Surrogate-model predictions

m-HfO2, substitutional Ti on the Hf sublattice next to interstitial Co; ML-estimated HSE06; pair binding energy for a Fermi level at the conduction band's bottom: 0.04 eV
α-quartz SiO2 in P3221, interstitial K next to interstitial Li; ML-predicted HSE06; pair binding energy for a Fermi level at the conduction band's bottom: 0.05 eV
4H-SiC, complex of F at a site normally held by Si and Be on the C sublattice at nearest-neighbour separation; estimated HSE06; energy lowering upon pairing, Be_C(0) + F_Si(+1) → Be_C–F_Si(+1): 4.3 eV
Hf0.5Zr0.5O2 in hafnia's polar orthorhombic form, with Hf and Zr in alternate (001) planes, Na in place of one Hf atom beside N in place of one O atom; surrogate HSE06; defect-pair binding energy for N_O(+3) + Na_Hf(-1) → N_O–Na_Hf(+2): 3.18 eV
wurtzite GaN in P63mc, S_N-Na_i pair; ML-predicted HSE06; complex binding energy, S_N(+1) + Na_i(+1) → S_N–Na_i(+2): -0.42 eV
β-Ga2O3 in C2/m, Ni on Ga's site next to interstitial vanadium (V, which isn't a vacancy); surrogate HSE06 hybrid DFT; pair binding energy (energy cost of separating the pair) for Fermi level at the host's own trapped hole's level: -0.39 eV